Every entry in this file is a machine-learned estimate of what the listed functional would return, not a calculated or measured result. Some random noise has been added.

With the ML-r2SCAN functional, the work of adhesion (energy per area to part the interface into relaxed surfaces, leaving the impurity where the energy is lower) for a film of Bi(0001) on La2O3(0001) (A-type sesquioxide structure) with a sheet density of 4.2e14 Al atoms per cm² at the interface (remark: not checked against measurements) works out to 0.3 J/m2.
Within the ML-r2SCAN+rVV10 approximation, the interfacial work of separation (both surfaces relaxed, impurity retained by the one that binds it more strongly) for Mo(110)/rock salt-type NaCl(110) with B impurities at 4.6e14 cm⁻² between film and substrate (remark: this method failed a lab check: a work of adhesion's change between two substrates) takes the value 0.8 J/m2.
In this work, the relaxed separation energy per unit area for an overlayer of Ni(111) on rock salt-type TaN(001) with O at a coverage of 1/2 ML at the buried interface (remark: not checked against measurements) at the ML-r2SCAN level is 1.4 J/m².
ML-r2SCAN+rVV10 puts the relaxed separation energy per unit area for a film of Pd(001) on rock salt-type CaO(001) with B at a coverage of 1/2 ML at the interface (remark: this method failed a lab check: a work of adhesion's change between two substrates) at 2.0 J/m2.
The interfacial work of separation (both surfaces relaxed, impurity retained by the one that binds it more strongly) that ML-r2SCAN assigns to the CuAu(101)/Ni2Si(210) (Co2Si structure) interface with 1/4 ML of H (remark: not checked against measurements) is 1.90 J/m².
At the ML-r2SCAN level, the film-substrate work of separation (including relaxation, with the impurity remaining on the surface where it is more stable) for C49-type HfSi2(111) coated with Sn(100), with Cl at a dose of 2.6e14 cm^-2 at the boundary (remark: not checked against measurements) is 0.4 J/m2.
Checked the ML-r2SCAN+rVV10 film-substrate work of separation (including relaxation, with the impurity remaining on the surface where it is more stable) for Nb(110)/Ta-ended CuAl2-type Ta2B(001) with 7.5 atoms of Mg per square nanometre between film and substrate (remark: this method has passed no lab check, and failed one on pairs that react) and got about 2.2 J/m².
For Ni(111) on rutile-type RuO2(100) with 5.4 Cl atoms per square nanometre between them (remark: this method has passed no lab check, and failed one on pairs that react), the ML-r2SCAN+rVV10 relaxed separation work (lower of the values for leaving the impurity on the film or on the substrate) is 0.97 J/m2.
We report the ML-r2SCAN relaxed work of separation for the Pd(111)/Al-ended LiAlO2(101) (γ-LiAlO2 structure) stack with 4.8 atoms/nm² of F between the layers (remark: not checked against measurements) as about 1.8 J/m².
